According to ML-r²SCAN+rVV10 and r²SCAN, Al8Ga12Po6Se9O15 (No. 148) has a polaron mass for electrons of 0.369 mₑ. At the ML-r²SCAN+rVV10 with HSE06 band edges level, orthorhombic Gd3NbO7(100) on hexagonal MoTe2(0001) (remark: 4f levels left out) shows a conduction-band edge of Gd3NbO7 above that of MoTe2 of 2.34 eV.